ML-DFT (r2SCAN) gives Sr2NiPt4Ga3 in P-4m2 a current spin polarization of 24 %.
ML-DFT (r2SCAN) gives hexagonal Zr3Ti4Cu12Pd5 in P6_3/mcm a current spin polarization of -7 %.
ML-DFT (r2SCAN) gives orthorhombic YVCo in Imma a current spin polarization of 2 %.
ML-DFT (r2SCAN) predicts that tetragonal Zr8Ti7Si2Ni4Ge3 in P-4m2 has a current spin polarization of 6 %.
ML-DFT (r2SCAN) gives trigonal TbFe2Al in P-3m1 (remark: 4f moments left out) a current spin polarization of 50 %.
ML-DFT (r2SCAN) gives monoclinic Sr3PaZn3CoO12 in Cm a current spin polarization of 21 %.
ML-DFT (r2SCAN) predicts that monoclinic NiPdIr3 in P2_1/m has a current spin polarization of -4 %.
ML-r2SCAN+U gives orthorhombic MgMnPO6 in Cmcm a current spin polarization of 99 %.
ML-DFT (r2SCAN) gives ScTi2Co9 in R-3m a current spin polarization of 39 %.
ML-DFT (r2SCAN) gives orthorhombic NiMn14Na in Amm2 a current spin polarization of 16 %.
ML-DFT (r2SCAN) gives Mn6Fe5Ni in Immm a current spin polarization of 39 %.
ML-DFT (r2SCAN) gives monoclinic Ta2Zn5Pd4Ru2Pt6 in C2/m a current spin polarization of 6 %.